At the ML-DFT-r2SCAN level, Ga2CN in P-4m2 shows a SOC-corrected formation energy of 0.0 eV per atom.